Estimates, from a fitted model

For each compound: ML-estimated lattice thermal conductivity [W/mK]; ML-estimated average atomic volume [Å³]; ML-estimated enthalpy of formation from the elements [eV/atom]; ML-estimated Debye characteristic temperature [K]
KPrSiS4 1.09 25 -1.67 239
Bi0.5Dy2.5Mg0.5SiS7 1.01 21 -1.65 277
Cu0.0095Tl0.0005Sb2Se3 0.68 27 -0.26 175
Ba0.92Fe3.4Ni0.6Sb12.04 1.60 23 -0.21 281
CsNdSnS4 1.02 30 -1.48 184
Ge0.53LaNi2P1.47 4.02 16.0 -0.95 396
NaMgP 2.90 21 -0.77 432
Eu0.98Sb12.02As0.06Os4 1.86 24 -0.24 254
Mn5In2Sb6 1.95 24 -0.17 228
CrTa3Te6 2.03 25 -0.46 185
VGeRu2 8.1 13.3 -0.44 441
InBi4Te7 0.64 33 -0.22 150
Gd3GeSbTe7 0.66 30 -1.04 190
TiSbPt0.4Se0.6 [Pnma] 2.54 20 -0.80 278
Ba2LaMnAs2P 1.37 29 -1.28 226
BiTe3As 0.78 31 -0.10 167